Surrogate-model predictions

With ML-predicted r2SCAN+rVV10, we obtain for Ba(110) on CeO2(111) (fluorite structure) (remark: this method failed a lab check: a work of adhesion's change between two substrates) an interface separation energy of 2.04 J/m².